Estimated by a model fitted to DFT

formula; functional; remark; result
Ir(111) on TiSi2(111) (C49 structure); surrogate r²SCAN+rVV10; this method has passed no lab check, and failed one on pairs that react; reversible work per unit area to separate the interface into two free surfaces 4.2 J/m2
rhombohedral Bi (01-12) on an orthorhombic SrZnO2 (101) substrate; surrogate r²SCAN+rVV10; this method failed a lab check: work of separation; work per unit area to separate the interface into two free surfaces 0.7 J/m2